Estimates, from a fitted model

Columns: ML-estimated band gap [electronvolts]; ML-estimated highest zone-centre phonon frequency [meV]
Mg0.6SiAg2Hg0.4Te4 | 1.25 48
lithium sodium iodide (Li0.01Na0.99I) | 5.80 16
Ca3TeSe2 [P-3m1] | 3.64 28
Co4As2Br3 | 1.47 40
AsPOs [Pmn21] | 0.94 59
NaAlGe3Se8 | 2.43 49
Sr3HoB3O9 | 6.20 170
CrFe(ScO3)2 | 1.90 85